1. LuB2/CdTe (001) interface: ML-r²SCAN interface energy 0.81 J/m²
2. Pd5In3/ZnSe (110) interface: ML-r²SCAN interface energy 0.97 J/m²
3. PdBi2/GaN (0001) interface: ML-r²SCAN interface energy 1.61 J/m²
4. WC on CdZnTe2(110): ML-r²SCAN interface energy 2.62 J/m²
5. Sc3RuC4/Si (111) interface: ML-r²SCAN interface energy 0.26 J/m²
6. Hf3Si2/AlN (0001) interface: ML-r²SCAN interface energy 2.16 J/m²
7. TiC/α-Ga2O3 (0001) interface: ML-r²SCAN interface energy -2.69 J/m²
8. TaIr3/Cd2SeTe (001) interface: ML-r²SCAN interface energy 1.55 J/m²
9. RhPb/ZnO (10-10) interface: ML-r²SCAN interface energy 0.99 J/m²
10. HfSi2/BAs (001) interface: ML-r²SCAN interface energy 0.70 J/m²
11. WRh3 on AlGaN2(0001): ML-r²SCAN interface energy 1.57 J/m²
12. Co on InAs(110): ML-r²SCAN interface energy 1.73 J/m²
13. VNi2/diamond (001) interface: ML-r²SCAN interface energy 3.53 J/m²
14. HfC on CdTe(110): ML-r²SCAN interface energy 1.04 J/m²
15. RhAs/c-BN (110) interface: ML-r²SCAN interface energy 3.70 J/m²
16. Pt3In/ZnTe (110) interface: ML-r²SCAN interface energy 0.69 J/m²
17. NiSi2/O-terminated diamond (111) interface: ML-r²SCAN interface energy -5.14 J/m²
18. VRh3/ZnTe (001) interface: ML-r²SCAN interface energy 0.92 J/m²
19. Pt2Ga3/BeTe (110) interface: ML-r²SCAN interface energy 0.88 J/m²
20. ScAu/InAlP2 (001) interface: ML-r²SCAN interface energy -0.24 J/m²
21. Ti2N/CdTe (110) interface: ML-r²SCAN interface energy 1.05 J/m²
22. Hf4CuSi4/BP (110) interface: ML-r²SCAN interface energy 1.31 J/m²
23. Ti5Si3/ZnO (0001) interface: ML-r²SCAN interface energy -2.02 J/m²
24. TiPt8/AlGaN2 (10-10) interface: ML-r²SCAN interface energy 1.32 J/m²